crystal  symmetry  theory  ΔE_f [eV/atom]
Ti₅C₄O₂  P3̄m1  ML-r2SCAN meta-GGA  -1.55
SrAuAl3  I-4m2  ML-r2SCAN meta-GGA  -0.49
CsAuSiTe₂S  C222₁  ML-r2SCAN+rVV10  -0.60
CdInAsTe  R3m  ML-r2SCAN meta-GGA  -0.43
Zr₆MnNi₅  Pmma  ML-r2SCAN meta-GGA  -0.28
Ca2Au7  Cmcm  ML-r2SCAN meta-GGA  -0.56
MgAlB₆  Fm3̄m  ML-r2SCAN meta-GGA  0.07
SrAl₂Si₂O₈  P222  ML-r2SCAN meta-GGA  -3.25
Y₂MgNb₁₅Ge₁₄  Cm  ML-r2SCAN meta-GGA  -0.55
Ta₂ZnSnO₄  Pc  ML-HSE06 hybrid DFT  -1.96
Hf₃Cu₄Si₂  P6̄m2  ML-r2SCAN meta-GGA  -0.48
AlHf₇(P₂O₇)₈  P1  ML-r2SCAN0  -2.88
La₂OAl₂  Immm  ML-r2SCAN meta-GGA  -1.42
Sc₅Ti₁₂In₂Cu₅  P4/mmm  ML-r2SCAN meta-GGA  -0.12
C₂₀H₁₈CdN₂O₁₀  P1̄  ML-r2SCAN+rVV10  -0.44
GdNbSiN₄  Fddd  ML-r2SCAN meta-GGA  -1.33